# Neural-network predictions for known or invented materials

We ran ML-r2SCAN meta-GGA on orthorhombic Fe2FrTe2 in No. 65 and found that its highest magnetic moment on any atom is 3.17 μ_B. We ran ML-r2SCAN meta-GGA on orthorhombic Ir3CaGe2 in No. 74 and found that its highest magnetic moment on any atom is 0.213 μ_B. We ran ML-r2SCAN meta-GGA on tetragonal Co3Pt3La2CaGe6 in No. 119 and found that its highest magnetic moment on any atom is 1.39 μ_B. When triclinic Cu14Mg2Hf7SiS28O4 in No. 1 is calculated with ML-r2SCAN meta-GGA, the highest magnetic moment on any atom is 0.279 μ_B.